* HfRhPt4 in C2/m: ML-DFT (r2SCAN) plasma frequency 4.54 eV
* LaAg<sub>5</sub> in #191: ML-DFT (r2SCAN) plasma frequency 4.88 eV
* TiNb4Mo3 in P4mm: ML-DFT (r2SCAN) plasma frequency 6.23 eV
* TaCr4Co3 in P4/mmm: ML-DFT (r2SCAN) plasma frequency 2.98 eV
* Zn10FeCoIr8 in P-4m2: ML-DFT (r2SCAN) plasma frequency 4.51 eV
* Fe<sub>2</sub>Pd<sub>3</sub>Si in #194: ML-DFT (r2SCAN) plasma frequency 4.11 eV
* Pu5Pd3 in I4/mcm: ML-DFT (r2SCAN) plasma frequency 1.74 eV
* MnRuGe<sub>4</sub> in #140: ML-DFT (r2SCAN) plasma frequency 2.24 eV
* LaYSi4IrPt in Cmm2: ML-r2SCAN+D4, from the Fermi surface mean plasma frequency 4.14 eV
* BaCu3Ge2 in C2/m: ML-DFT (r2SCAN) plasma frequency 3.79 eV
* V6CoPd in Fddd: ML-DFT (r2SCAN) plasma frequency 2.89 eV
* LaTi<sub>7</sub> in #225: ML-DFT (r2SCAN) plasma frequency 3.44 eV
* CrAu<sub>8</sub>Si in #166: ML-DFT (r2SCAN) plasma frequency 5.10 eV
* Ti3Rh3Sb2Si in Pnma: ML-DFT (r2SCAN) plasma frequency 1.74 eV
* TbTl<sub>4</sub>Cu<sub>2</sub>Ni<sub>7</sub> in #10: ML-DFT (r2SCAN) plasma energy in r2SCAN 3.33 eV
* Rh<sub>3</sub>Bi<sub>3</sub>S<sub>8</sub> in #166: ML-DFT (r2SCAN) plasma frequency 1.87 eV
* Y<sub>3</sub>InCo<sub>6</sub>Cu<sub>3</sub>Sn<sub>2</sub> in #107: ML-DFT (r2SCAN) plasma frequency 2.57 eV
* La<sub>4</sub>GaBiN in #63: ML-r2SCAN+rVV10 plasma frequency 2.08 eV
* Pd<sub>2</sub>Cu<sub>10</sub>AgAu<sub>11</sub> in #99: ML-DFT (r2SCAN) plasma frequency 6.92 eV
* AuMg<sub>2</sub>Ag<sub>9</sub> in #123: ML-DFT (r2SCAN) plasma frequency 7.78 eV
* Cr<sub>7</sub>Ge<sub>3</sub>Mo<sub>3</sub>Pt in #57: ML-DFT (r2SCAN) plasma frequency 1.98 eV
* Sc2MgCo2 in Immm: ML-DFT (r2SCAN) plasma frequency 2.47 eV
* PaNi<sub>2</sub>Ir<sub>3</sub> in #11: ML-DFT (r2SCAN) plasma frequency 3.29 eV
* Zr<sub>2</sub>Cr<sub>4</sub>BMo<sub>5</sub>CN<sub>7</sub> in #5: ML-DFT (r2SCAN) plasma frequency 1.88 eV
* SrCaSn<sub>2</sub> in #51: ML-DFT (r2SCAN) plasma frequency 2.73 eV
* ZrCu<sub>2</sub>As<sub>2</sub> in #194: ML-r2SCAN+rVV10 plasma frequency 2.42 eV
* Zr<sub>2</sub>Pt<sub>2</sub>InAg in #187: ML-DFT (r2SCAN) plasma frequency 3.95 eV
* Y<sub>9</sub>Mg<sub>3</sub>C<sub>2</sub> in #164: ML-DFT (r2SCAN) plasma frequency 1.67 eV
* Co<sub>3</sub>NiPd<sub>4</sub>Pt<sub>16</sub> in #12: ML-DFT (r2SCAN) plasma frequency 4.30 eV
* Gd2Ni3Si in P63/mmc: ML-DFT (r2SCAN) plasma frequency 2.68 eV
* Ti<sub>3</sub>HfN<sub>4</sub> in #65: ML-DFT (r2SCAN) plasma frequency 7.09 eV
* VFe<sub>2</sub>Ni<sub>9</sub> in #123: ML-DFT (r2SCAN) plasma frequency 2.75 eV